# Estimates from a network trained on simulations for real and hypothetical materials (not first-principles results)

Calculations on orthorhombic Ca3 Rh1 Th3 in Cmcm with ML-DFT-r2SCAN yield an interband imaginary permittivity ε″ at 1.5 eV of 25.5.
Calculations on rhombohedral Mg2 Pt1 in R-3m with ML-r²SCAN+rVV10 yield an interband imaginary permittivity ε″ at 1.5 eV of 21.1.
Calculations on tetragonal In3 Nb1 Sr4 in P4/mmm with ML-DFT-r2SCAN yield an interband imaginary permittivity ε″ at 1.5 eV of 18.0.
Calculations on monoclinic Ca3 Cu4 Ga2 in C2/m with ML-DFT-r2SCAN yield an interband imaginary permittivity ε″ at 1.5 eV of 19.8.
With ML-DFT-r2SCAN, we obtain for PrNi3In6 in Pmmn an interband imaginary permittivity ε″ at 1.5 eV of 24.0.
Calculations on hexagonal Ge2 Ru3 Sc3 Si1 in P-62m with ML-DFT-r2SCAN yield an interband imaginary permittivity ε″ at 1.5 eV of 25.9.
Calculations on trigonal Ga1 V2 in P-3m1 with ML-DFT-r2SCAN yield an interband imaginary permittivity ε″ at 1.5 eV of 27.1.
With ML-DFT-r2SCAN, we obtain for tetragonal Co1 Ga5 Ni4 in P4/mmm an interband imaginary permittivity ε″ at 1.5 eV of 7.9.
With ML-r²SCAN+rVV10, we obtain for orthorhombic As2 In12 Si3 Tc1 Te6 in Amm2 an interband imaginary permittivity ε″ at 1.5 eV of 13.1.
With ML-DFT-r2SCAN, we obtain for tetragonal B1 Ba1 Co1 N1 in P4/nmm an interband imaginary permittivity ε″ at 1.5 eV of 10.6.
Calculations on trigonal Al4 Pt1 Si7 in P-3m1 with ML-DFT-r2SCAN yield an interband imaginary permittivity ε″ at 1.5 eV of 16.1.
Calculations on tetragonal Ca1 Sr2 in I4/mmm with ML-DFT-r2SCAN yield an interband imaginary permittivity ε″ at 1.5 eV of 9.4.
With ML-DFT-r2SCAN, we obtain for orthorhombic Mo2 Ta3 V1 in Cmmm an interband imaginary permittivity ε″ at 1.5 eV of 23.9.
Calculations on tetragonal Au3 La1 Sc2 in P4/mmm with ML-DFT-r2SCAN yield an interband imaginary permittivity ε″ at 1.5 eV of 12.9.
With ML-DFT-r2SCAN, we obtain for monoclinic Bi1 Nb2 Rh2 in C2/m an interband imaginary permittivity ε″ at 1.5 eV of 33.2.
Calculations on Y3Sb2As in Immm with ML-r²SCAN+rVV10 yield an interband imaginary permittivity ε″ at 1.5 eV of 12.4.
With ML-DFT-r2SCAN, we obtain for monoclinic Ga4 Pd1 Rh1 in P2_1/m an interband imaginary permittivity ε″ at 1.5 eV of 23.0.
With ML-DFT-r2SCAN, we obtain for orthorhombic In3 Ni5 in Cmmm an interband imaginary permittivity ε″ at 1.5 eV of 21.7.
With ML-DFT-r2SCAN, we obtain for orthorhombic La1 Pt2 Sr1 in Amm2 an interband imaginary permittivity ε″ at 1.5 eV of 10.5.
With ML-DFT-r2SCAN, we obtain for tetragonal Cu5 Mg1 Th1 Zn5 in I-4m2 an interband imaginary permittivity ε″ at 1.5 eV of 32.0.
With ML-DFT-r2SCAN, we obtain for tetragonal In3 Nb1 Pt12 in P4/mmm an interband imaginary permittivity ε″ at 1.5 eV of 41.6.
With ML-DFT-r2SCAN, we obtain for orthorhombic C1 Ni1 Ti3 in Cmcm an interband imaginary permittivity ε″ at 1.5 eV of 27.7.
Calculations on tetragonal Mn1 Pd7 in P4/mmm with ML-DFT-r2SCAN yield an interband imaginary permittivity ε″ at 1.5 eV of 26.9.
With ML-DFT-r2SCAN, we obtain for Zn7AlAs2 in I4/mmm an interband imaginary permittivity ε″ at 1.5 eV of 31.8.
With ML-r²SCAN+rVV10, we obtain for orthorhombic La1 Sn1 Sr1 in Cmcm an interband imaginary permittivity ε″ at 1.5 eV of 15.0.
With ML-DFT-r2SCAN, we obtain for cubic Ag12 Ga1 Y4 in Im-3m an interband imaginary permittivity ε″ at 1.5 eV of 22.8.
With ML-DFT-r2SCAN, we obtain for monoclinic Ag3 La8 Ni8 in C2/m an interband imaginary permittivity ε″ at 1.5 eV of 25.8.
With ML-DFT-r2SCAN, we obtain for Nb12IrAu3 in Pmmm an interband imaginary permittivity ε″ at 1.5 eV of 45.5.
Calculations on Sr3La3Ag5Ir3 in I4mm with ML-DFT-r2SCAN yield an interband imaginary permittivity ε″ at 1.5 eV of 20.2.
With ML-DFT-r2SCAN, we obtain for orthorhombic Al1 Co2 Zr2 in Immm an interband imaginary permittivity ε″ at 1.5 eV of 28.1.
Calculations on orthorhombic Ni1 Pd2 Sr2 in Immm with ML-DFT-r2SCAN yield an interband imaginary permittivity ε″ at 1.5 eV of 17.2.
Calculations on LiLaRh2 in P4/nmm with ML-r²SCAN+rVV10 yield an interband imaginary permittivity ε″ at 1.5 eV of 21.7.